ML-r2SCAN+rVV10 and r2SCAN gives triclinic Sn$_{2}$AgZn$_{2}$Rb$_{2}$P$_{5}$ [#2] a hole-polaron mass m$_{pol}$ of 0.75 m_0.

ML-r2SCAN+rVV10 and r2SCAN gives tetragonal AlGaBaS$_{4}$ [#125] a hole-polaron mass m$_{pol}$ of 2.05 m_0.